Estimated by a model fitted to DFT

compound	functional	remark	result
P21/c Co2Al9(011) on P63/mmc Sc2O2S(0001)	ML-estimated r2SCAN+rVV10	this method failed a lab check: work of separation	work of separation per unit area 1.45 J/m2
Pd (001) on top of molybdenum disilicide-structured MoSi2 (110)	ML-estimated r2SCAN+rVV10	this method has passed no lab check, and failed one on pairs that react	interface separation energy 4.25 J/m2
cubic Mo3Ga (111) on top of cubic MgAu (111)	ML-estimated r2SCAN+rVV10	-	work of separation per unit area 2.96 J/m2
tetragonal MnIr (101) on top of orthorhombic ZrGe2 (010)	ML-estimated r2SCAN+rVV10	-	work of separation per unit area 3.59 J/m2
I4/mcm Zr2Si(211) on Pm-3n V3Sb(110)	ML-estimated r2SCAN+rVV10	-	work of separation per unit area 4.17 J/m2
monoclinic HfZrO4 (10-2) [ferroelectric hafnia (210)] on top of pyroxene-type BiGaO3 (001)	ML-estimated r2SCAN+rVV10	-	work of separation per unit area 1.56 J/m2
Im-3m V(111) on P63/mmc PtSn(10-10)	ML-estimated r2SCAN+rVV10	-	work of separation per unit area 3.33 J/m2
P63/mmc Mg(10-10) on Pnma ZrGe(110)	ML-estimated r2SCAN+rVV10	-	work of separation per unit area 1.58 J/m2
orthorhombic LaRh (111) on top of delafossite PtCoO2 (0001)	ML-estimated r2SCAN+rVV10	-	work of separation per unit area 4.7 J/m2
cubic Ge (111) on top of rhombohedral La4Ti3O12 (01-12)	ML-estimated r2SCAN+rVV10	-	work of separation per unit area 1.07 J/m2
cubic Nb3Pt (111) on top of B1 MgO (100)	ML-estimated r2SCAN+rVV10	this method failed a lab check: work of separation	work of separation per unit area 1.21 J/m2
body-centered cubic V (110) on top of cubic Pd16S7 (110)	ML-estimated r2SCAN+rVV10	-	work of separation per unit area 4.62 J/m2
hexagonal close-packed Lu (10-10) on top of rhombohedral NaHoS2 (10-14)	ML-estimated r2SCAN+rVV10	this method failed a lab check: work of separation	work of separation per unit area 1.5 J/m2
orthorhombic GeF2 (011) on top of cubic InSb (110)	ML-estimated r2SCAN+rVV10	-	work of separation per unit area 0.25 J/m2
cubic Cs2GeF6 (110) on top of cubic BP (110)	ML-estimated r2SCAN+rVV10	-	work of separation per unit area 0.43 J/m2
rhombohedral perovskite LaCuO3 (01-12) on top of Cu3Au-type VIr3 (100)	ML-estimated r2SCAN+rVV10	-	work of separation per unit area 5.75 J/m2
β-Co (111) on top of wolframite-type ZnWO4 (110)	ML-estimated r2SCAN+rVV10	this method failed a lab check: work of separation	work of separation per unit area 1.57 J/m2
Pnma Ir2Si(001) on P-43m Cu3NbSe4(100)	ML-estimated r2SCAN+rVV10	this method failed a lab check: work of separation	work of separation per unit area 1.18 J/m2
antifluorite K2Te (110) on top of orthorhombic PbBi2S4 (001)	ML-estimated r2SCAN+rVV10	-	work of separation per unit area 0.48 J/m2
hexagonal K3P (10-10) on top of tetragonal Ba3SiO5 (110)	ML-estimated r2SCAN+rVV10	-	work of separation per unit area 0.89 J/m2
rock-salt NbN (100) on top of rhombohedral AgScO2 (0001)	ML-estimated r2SCAN+rVV10	this method failed a lab check: work of separation	work of separation per unit area 1.35 J/m2
tetragonal YB4 (100) on top of tetragonal InBi (001)	ML-estimated r2SCAN+rVV10	-	work of separation per unit area 1.37 J/m2
I4/mcm CuAl2(101) on Im-3m V(110)	ML-estimated r2SCAN+rVV10	-	work of separation per unit area 3.69 J/m2
orthorhombic Ni3B (010) on top of orthorhombic ZnSiN2 (100)	ML-estimated r2SCAN+rVV10	this method failed a lab check: work of separation	work of separation per unit area 2.82 J/m2